Surrogate-model predictions

compound, case, functional, remark, result
monoclinic HfO2, Li on Hf's site next to Si on Hf's site, ML-predicted HSE06, shallow levels aren't counted, location of ε(0/-1) above the valence band edge 1.13 eV
corundum (Al2O3), nearest-neighbour pair of Sn on the Al sublattice and one C atom in place of a host Al atom, ML-predicted HSE06, shallow levels aren't counted, -3/-4 level relative to the VBM 6.58 eV